Estimated by a model fitted to DFT

| Compound | Method | Remark | Ideal work of separation [J/m^2] |
|---|---|---|---|
| Pna21 BeSiN2(010)/R-3m MgCN2(01-12) junction | estimated r²SCAN+rVV10 | - | 0.9 |
| Ta(110) on Ti-ended PbTiO3(100) (tetragonal perovskite structure) | estimated r²SCAN+rVV10 | this method failed a lab check: a work of adhesion's change between two substrates | 2.7 |
| Ag(001)–scheelite-type SrMoO4(112) interface | estimated r²SCAN+rVV10 | this method failed a lab check: a work of adhesion's change between two substrates | 0.6 |
| P63/mmc Ta2AlC(0001) on Fm-3m LaSe(100) | estimated r²SCAN+rVV10 | - | 2.1 |
| Ba(110)–rhombohedral perovskite-type LaAlO3(11−20) interface | estimated r²SCAN+rVV10 | this method failed a lab check: a work of adhesion's change between two substrates | 0.9 |
| P6/mmm VB2(10-12) on I4/mmm Gd2BiO2(001) | estimated r²SCAN+rVV10 | - | 2.7 |
| P-3m1 ZrTe2(0001)/I4/mcm Zr2Ni(211) junction | estimated r²SCAN+rVV10 | - | 1.9 |
| P6/mmm YSi2(10-10)/Fm-3m PtSn2(111) junction | estimated r²SCAN+rVV10 | - | 1.2 |
| F-43m BN(110)/Pbca ZnAs(100) junction | estimated r²SCAN+rVV10 | - | 0.4 |
| Pm-3n Nb3Pt(100) on R-3m NaScO2(10-14) | estimated r²SCAN+rVV10 | this method failed a lab check: work of separation | 1.3 |
| Cmcm CaTi2O4(001)/Fm-3m YH2(110) junction | estimated r²SCAN+rVV10 | - | 1.6 |
| P42/mnm MgTa2O6(101) on Fm-3m Na2Te(110) | estimated r²SCAN+rVV10 | - | 0.5 |